Estimates for ideal, clean interfaces

I4/mcm Cr5B3(112) on I4/mmm Rb2HgO2(101) was studied in ML-r2SCAN+rVV10 (remark: this method failed a lab check: work of separation), where its work of separation equals 1.3 J/m^2.
the hexagonal Mg(0001)/CsCl-type TmTl(110) interface was studied in ML-r2SCAN+rVV10, where its work of separation equals 1.5 J/m^2.
Within ML-r2SCAN+rVV10, the monoclinic Ni5Ge3(100)/fcc Co(110) interface is found to have a work of separation of 3.9 J/m^2.
the cubic Mg2Ge(110)/cubic GaP(110) interface was studied in ML-r2SCAN+rVV10, where its work of separation equals 1.1 J/m^2.
P6/mmm BaAg5(0001) on Fm-3m K2Te(111) was studied in ML-r2SCAN+rVV10 (remark: this method failed a lab check: work of separation), where its work of separation equals 0.6 J/m^2.
the C15 NdMg2(111)/cementite-type Cr3C(010) interface was studied in ML-r2SCAN+rVV10, where its work of separation equals 3.5 J/m^2.
Fm-3m Rh(110) on P42/mnm TiO2(110) was studied in ML-r2SCAN+rVV10 (remark: this method failed a lab check: work of separation), where its work of separation equals 1.3 J/m^2.
Within ML-r2SCAN+rVV10, the tetragonal NbTe4(100)/tetragonal TaAs(001) interface is found to have a work of separation of 2.1 J/m^2.